Rough figures, taken from calculations and perturbed at random

approximate HSE06 predicts that substitutional Al on the Y sublattice next to an O vacancy in cubic Y2O3 (space group Ia-3) has an equilibrium binding energy at the host's own trapped hole's level of 0.1 eV.